Rough figures, taken from calculations and perturbed at random.

If you need the barrier to long-range migration in three dimensions for Cu hopping between interstitial positions in zincblende zinc telluride (1+ charge state), approximate DFT-r2SCAN gives 1.0 eV.
Modelling F hopping between interstitial positions in α-quartz germanium dioxide (1- charge state) with approximate DFT-HSE06, one finds that the energy barrier for migration along [0 0 1] is about 0.1 eV.
In the case of Ga for Si in plane 1 (site 2, with 1 Ti, 2 Ge and 2 Si as neighbours) at a contact of amorphous Ti0.33(Si,Ge)0.67 on Si0.5Ge0.5, sample 2, the change in electron Schottky barrier height from approximate r²SCAN (Ansatz, on VASP's structure) is about 0.03 eV.
Applied to the 2D heterostructure MoₓW₁₋ₓTe₂ (x = 0.5)/PtTe₂, approximate r²SCAN+rVV10 with HSE06 band edges gives the conduction-band edge of Mo₀.₅W₀.₅Te₂ above that of PtTe₂ as about 0.02 eV.
Modelling Al at the Hf position adjacent to C at the O position in HfZrO₄ (HZO) (Pc, an ordered alloy) with approximate DFT-r2SCAN, one finds that the complex binding energy (Al_Hf⁻¹ + C_O⁻² → (Al_Hf-C_O)⁻³, > 0 is attractive) is -0.14 eV.
In the approximate DFT-HSE06 description of a substitutional Be dopant adjacent to a substitutional Si dopant in diamond (carbon), the (−1/0) CTL above the VBM is 3.9 eV.
Result for Cu at the Zn position adjacent to Na at the Zn position in zincite (zinc oxide) (remark: a level of Na_Zn may be missing), approximate DFT-HSE06 level, complex binding energy (neutral pair from neutral constituents, > 0 is attractive): 0.6 eV.
Method: approximate DFT-HSE06; property: complex binding energy (neutral pair from neutral constituents, > 0 is attractive); structure: Si at the Hf position adjacent to an O vacancy defect in ferroelectric orthorhombic hafnium oxide; value: about 0.4 eV.
In approximate DFT-HSE06, the valence-band edge of AlAs above that of GaAs associated with the AlAs/GaAs(001) interface is -0.52 eV.
The value we adopt for the approximate DFT-r2SCAN (−2/0) CTL above the VBM of interstitial O in bixbyite In2O3 (Ia-3) is about 1.7 eV.
The entry for crystalline HfMoC2 on amorphous ZrO2 (remark: a learned potential made the glass) records the approximate DFT-r2SCAN W_sep (unrelaxed) as 1.8 J m⁻².
System: Al_Ga at the InAs/GaSb(001) interface (1.33×10¹⁴ per cm²); functional: approximate DFT-r2SCAN; shift in band alignment of InAs with respect to GaSb: 0.02 eV.
Q: What is the approximate DFT-HSE06 (−3/−2) CTL below the CBM for F on O's site next to a vacancy of Si in Si2N2O (Cmc21) (remark: F_O–v_Si(-3) may not be converged)? A: 2.80 eV.
For the In₀.₅Al₀.₅As/In₀.₅Ga₀.₅As(001) interface, the conduction-band edge of In₀.₅Al₀.₅As above that of In₀.₅Ga₀.₅As at the approximate DFT-r2SCAN level of theory is 0.75 eV.
